amorphous Ta21.4Hf6.2Zr2.1O70.2 by ML-r2SCAN+rVV10 (remark: a learned potential made the glass) → formation energy E_f -3.2 eV/atom
amorphous Zr52Ti30La18 oxide by ML-r2SCAN+rVV10 (remark: a learned potential made the glass) → formation energy E_f -3.6 eV/atom
amorphous Ti28.6Mg7.1O64.3 by ML-r2SCAN+rVV10 (remark: a learned potential made the glass) → formation energy E_f -3.3 eV/atom
amorphous B52Ca29Si19 oxynitride with 32% N by ML-r2SCAN+rVV10 (remark: a learned potential made the glass) → formation energy E_f -2.3 eV/atom
amorphous Sn19.6Si11.7Zn3.1O65.6 by ML-r2SCAN+rVV10 (remark: a learned potential made the glass) → formation energy E_f -2.1 eV/atom
amorphous H61P25B14 at 2.086 g/cm³ by ML-r2SCAN+rVV10 (remark: a learned potential made the glass) → formation energy E_f 0.1 eV/atom
nickel-boron glass (87 at.% Ni and 13 at.% B) by ML-r2SCAN (remark: a learned potential made the glass) → formation energy E_f 0.0 eV/atom
amorphous Fe38Co42P12B8 by ML-r2SCAN (remark: a learned potential made the glass) → formation energy E_f -0.1 eV/atom